Machine-learning estimates, not calculations

Calculations on Pm-3m PrMg(100) on Pnnm NiSb2(010) with estimated r²SCAN+rVV10 yield a W$_{sep}$ of 2.71 J m⁻².